ML-r²SCAN+rVV10 with HSE06 band edges gives the arsenic telluride (100) [C2/m]/NaRhO2 (0001) [R-3m] heterojunction an E_c(As2Te3) - E_c(NaRhO2) of -2.0 eV. ML-r²SCAN+rVV10 and r²SCAN gives monoclinic Ba2SrPbSe4 in P2/m a hole polaron binding energy of 57 meV. ML-DFT-r2SCAN gives Sr3Ga3Zn in Cmcm a hyperbolic bandwidth of 0.00 eV. ML-DFT-r2SCAN gives cubic Sr5Zn3Pd6Au3 in Im-3m a mean interband ε″ (800–2500 nm) of 29. ML-r²SCAN+rVV10 predicts that monoclinic ScTeCl in C2/m (for T = 300 K) has a frequency at 50% cumulative lattice thermal conductivity of 42 cm⁻¹. ML-DFT-r2SCAN predicts that monoclinic NiYMnNbO6 in Pc has a Young modulus of 194 GPa. ML-DFT-r2SCAN predicts that monoclinic Nb3Cu2Ga4 in C2/m has a C_abs/V of a small sphere in water (400–700 nm) of 12 μm²/μm³. ML-r²SCAN + SOC gives monoclinic PuS2I2 in C2/m a valence-band spin splitting Δ_v of 0.0 meV. ML-DFT-r2SCAN predicts that cubic Sr3Ni4Sn4 in I-43m has a R(450 nm) of 45 %. ML-r²SCAN+rVV10 predicts that orthorhombic Ca3Cu4Sb4 in Immm has a C_abs/V of a small sphere in water (400–700 nm) of 9 μm²/μm³. ML-DFT-r2SCAN gives orthorhombic In4Ni3Sn6Pb2O25 in Cmcm a highest LO frequency of the IR-active modes of 702 cm⁻¹. ML-DFT-r2SCAN predicts that orthorhombic WCrP in Pmma has a maximum plasma frequency of 2.4 eV.